Estimates, from a fitted model

Hi all, just a reminder that the ML-estimated point of fusion of Y₄Ce (#194) is 1340 K.

The room-temperature ML-estimated melting point for EuF₁₃ is approximately 253 kelvin.

Example 2.3. Zr₇Ge₂ has an ML-estimated point of fusion of 1600 kelvins.